Estimates, from a fitted model

Mn3O (Pm-3m) sample notes — ML-estimated elastic stiffness c_12 should be 60 GPa.
Fe0.37Mn0.63 sample notes — ML-estimated elastic stiffness c_12 should be 135 GPa.
Sr3Ag sample notes — ML-estimated elastic stiffness c_12 should be 12.0 GPa.